Estimates, from a fitted model

Columns: ML-estimated Debye temperature [K]; ML-estimated energy of formation [eV/atom]; ML-estimated modulus of rigidity [GPa]
Ru3Al14 | 455, -0.40, 63
Sm0.06Yb0.94Bi2 | 148, -0.66, 22.2
Cs3SmO3 | 165, -2.2, 11.8
Zn0.31Ni0.69 | 396, -0.18, 65
CsKMoAs2S9 | 185, -0.62, 8.8
Ga4LaRhSi2 | 336, -0.59, 49.1
BeMg2As2 | 383, -0.59, 37.1
F2 | 157, -0.22, 3.52